Within ML-r2SCAN on a learned potential's paths, Mn vacancy diffusion in elemental manganese (Im-3m, No. 229) (path: the easiest) is found to have a diffusion barrier of 0.6 eV.